Predictions of a model fitted to DFT for possibly hypothetical materials.

ML-r²SCAN+D4 run on Ge2InP3 (space group C2/m), (20-1) facet finished: ionization energy = 5.20 eV
ML-r²SCAN+rVV10 run on CsBa2Fe2In intermetallic (space group P-3m1), (01-12) facet finished: surface energy per unit area = 0.35 J/m2
an ML model of a dielectric-dependent hybrid + SOC run on Sr0.5Pb0.5Hf0.5Ge0.5O3/NaTa0.75Nb0.25O3 heterojunction, pseudomorphic on NaTa0.75Nb0.25O3(001) (remark: this method failed a lab check) finished: CBO (NaTa0.75Nb0.25O3 relative to Sr0.5Pb0.5Hf0.5Ge0.5O3) = -1.09 eV
ML-r²SCAN+rVV10 run on a-Ge19Si13.2Sr1.7O66.1 (remark: a learned potential made the glass) finished: Young's modulus E = 54 GPa
ML-r²SCAN+rVV10 with HSE06 band edges run on Im-3m Nb(110) on Pnma LaGaO3(001), fit 2 (remark: this method failed a lab check) finished: electron Schottky barrier = 1.41 eV
ML-DD-RSH-CAM run on NdOBr (space group P4/nmm), Br vacancy (remark: further charges may be stable; 4f levels left out) finished: charge-state transition level (0/−1) referenced to the VBM = 5.64 eV
ML-DFT-HSE06 run on Mo19Si5 (molybdenum silicide) (space group Pmmm) finished: estimated energy band gap = 0.00 eV
ML-r²SCAN+rVV10 with HSE06 band edges run on LaCuOS(101)/Ga2AsP(001) [zincblende (100)] interface finished: VBO (LaCuOS relative to Ga2AsP) = -0.67 eV
ML-DFT-r2SCAN run on amorphous Y63Si37 oxynitride with 7% N (remark: a learned potential made the glass) finished: ε_s = 13.6
ML-DFT-r2SCAN run on Ti10Nb5Ni2Ge3C12 (space group P-1) finished: bulk modulus B = 215 GPa
ML-DFT-r2SCAN run on amorphous cobalt-boron-carbon alloy (69 at.% Co, 28 at.% B and 3 at.% C) (remark: a learned potential made the glass) finished: density = 8.07 g cm⁻³
ML-DFT-r2SCAN run on ZnAl2 (space group P4/nmm) finished: ρ(300 K) = 4.32 μΩ·cm
ML-r²SCAN and r²SCAN+rVV10 run on FrAlN4H8 (space group P4/n) finished: electronic dielectric constant = 2.81
ML-DFT-r2SCAN run on KCu2InF8 (potassium copper indium fluoride) (space group I422) finished: estimated energy band gap = 2.20 eV
ML-r²SCAN+rVV10 run on TaO2 (space group C2/c), (20-1) surface finished: surface energy per unit area = 1.44 J/m2
ML-DFT-HSE06 run on CaThNb2O8 (calcium thorium niobium oxide) (space group I-4), Se atom occupying an O lattice site (remark: further charges may be stable) finished: charge-state transition level (0/−1) referenced to the VBM = 4.59 eV
ML-DFT-r2SCAN run on AlTa3N6 (aluminum tantalum nitride) (space group I41/amd) finished: E_f = -1.21 eV per atom
ML-r²SCAN+D3 run on amorphous arsenic-sulfur (45 at.% As and 55 at.% S) (remark: a learned potential made the glass) finished: ΔE_form = -0.05 eV per atom
ML-r²SCAN+rVV10 run on LiCaBr3 (space group R3c) finished: estimated energy band gap = 5.54 eV
ML-r²SCAN+rVV10 run on KYSn2Br8 (potassium yttrium tin bromide) (space group P-1) finished: estimated energy band gap = 3.02 eV
ML-DFT-r2SCAN run on Ni3Co2In2 (space group R-3m) finished: bulk modulus B = 147 GPa
ML-r²SCAN+rVV10 with HSE06 band edges run on SiC(10−10) (4H structure) covered by Zn(0001) finished: electron Schottky barrier = 1.64 eV
ML-DFT-HSE06 run on Al31SbN32 (space group P-43m) finished: electronic dielectric constant = 4.58
ML-DFT-HSE06 run on La2NiPtO6 (space group P21/c), Hf on La's site (remark: further charges may be stable) finished: charge-state transition level (+1/0) referenced to the VBM = 2.44 eV
ML-r²SCAN+rVV10 with HSE06 band edges run on Li2O(111) (antifluorite structure) covered by Co(0001) finished: electron Schottky barrier = 5.21 eV
an ML model of a learned potential run on a-Si28Sc7.9O56.4N7.7 finished: density = 2.59 g cm⁻³
ML-DFT-r2SCAN run on Sm2Cu5Al5 intermetallic (space group Pmmm) finished: E_f = -0.46 eV per atom
ML-r²SCAN on a learned potential's paths run on YAg intermetallic (space group Cmcm), Ag vacancy migration, path: the easiest finished: activation energy for migration = 0.57 eV
ML-DFT-r2SCAN run on Sc3HfAs4 (scandium hafnium arsenide) (space group Pm-3m) finished: E_f = -1.50 eV per atom
ML-r²SCAN+rVV10 run on C21H16OAg (space group P-1) finished: E_f = 0.01 eV per atom
ML-r²SCAN+rVV10 run on Cs7O2Br3 (space group I4/mmm) finished: effective mass of a hole (m*_h) = 1.61 m_0
ML-DFT-r2SCAN run on a-Si31.3Y2.5Al1.8O55.4N9 (remark: a learned potential made the glass) finished: estimated band gap including tail states = 3.95 eV